Predictions of a model fitted to DFT for materials that may not exist.

crystal	method	remark	work of separation W_sep [J/m²]
bilayer TiNbSe4	ML-r²SCAN+rVV10	this method failed a lab check	0.356
BL CrBr3	ML-r²SCAN+rVV10	this method failed a lab check	0.202
BL HfTiS4	ML-r²SCAN+rVV10	this method failed a lab check	0.291
bilayer SbAg2Se4	ML-r²SCAN+rVV10	this method failed a lab check	0.390
BL WSe2	ML-r²SCAN+rVV10	this method failed a lab check	0.350
BL HfSiTe4	ML-r²SCAN+rVV10	this method failed a lab check	0.336
BL HfSiTe	ML-r²SCAN+rVV10	this method failed a lab check	0.442
BL CoFeSe4	ML-r²SCAN+rVV10	this method failed a lab check	0.576